Surrogate-model predictions

| compound | functional | remark | work of separation [J/m²] |
|---|---|---|---|
| Pd2Si(0001)/Co2AlSi2(0001) | ML-r²SCAN+rVV10 | - | 3.2 |
| CoAl(110) coating on Sn-terminated Zr2SnC(0001) | ML-r²SCAN+rVV10 | this method has passed no lab check, and failed one on pairs that react | 2.9 |
| Cmcm Nb2B3(010) on I4/mmm ZrAl3(001) | ML-r²SCAN+rVV10 | - | 3.6 |
| Fm-3m Au(111) on F-43m BeSe(100) | ML-r²SCAN+rVV10 | this method failed a lab check: work of separation | 1.1 |
| VTc(111)/FeNi3(111) | ML-r²SCAN+rVV10 | - | 4.6 |
| K3OI(100)/LiTa3O8(110) | ML-r²SCAN+rVV10 | - | 0.9 |
| β-W(100)/YGa2(0001) | ML-r²SCAN+rVV10 | - | 3.5 |
| Cu2S(101)/BeTe(110) | ML-r²SCAN+rVV10 | - | 0.5 |
| CuAu(101) on LaAlO3(10−14) (rhombohedral perovskite structure) | ML-r²SCAN+rVV10 | this method failed a lab check: a work of adhesion's change between two substrates | 1.2 |
| ZrH2(101)/Ba3MgNb2O9(01-11) | ML-r²SCAN+rVV10 | this method failed a lab check: work of separation | 1.6 |
| V3S(101)/TeO3(01-12) | ML-r²SCAN+rVV10 | this method failed a lab check: work of separation | 7.6 |
| ZrAl3(101)/VH2(111) | ML-r²SCAN+rVV10 | - | 2.3 |
| PrPt2(100)/LiH(100) | ML-r²SCAN+rVV10 | this method failed a lab check: work of separation | 1.4 |
| Li2PdO2(011)/CuBS2(103) | ML-r²SCAN+rVV10 | - | 0.8 |
| CdTe(100)/SnSe2(0001) | ML-r²SCAN+rVV10 | - | 0.2 |
| Pt3Sn(111) coating on KBr(001) | ML-r²SCAN+rVV10 | this method failed a lab check: a work of adhesion's change between two substrates | 0.5 |
| HoAs(100)/ErSb(100) | ML-r²SCAN+rVV10 | - | 0.9 |
| FeRh(100)/Sr2NI(10-14) | ML-r²SCAN+rVV10 | this method failed a lab check: work of separation | 1.8 |
| Pnnm Pd2B(110) on Fm-3m Ir(111) | ML-r²SCAN+rVV10 | - | 3.4 |
| Fm-3m Na2S(111) on I-42d AgAlS2(110) | ML-r²SCAN+rVV10 | - | 0.4 |
| Ni3Se2(10-11)/CuAu3(111) | ML-r²SCAN+rVV10 | - | 1.3 |
| NiSi(011)/YSi(001) | ML-r²SCAN+rVV10 | - | 2.6 |
| InN(10-10)/AgAuF4(100) | ML-r²SCAN+rVV10 | - | 1.2 |
| Al3Sc(111) coating on Mo-terminated Mo3Si(110) | ML-r²SCAN+rVV10 | this method has passed no lab check, and failed one on pairs that react | 3.8 |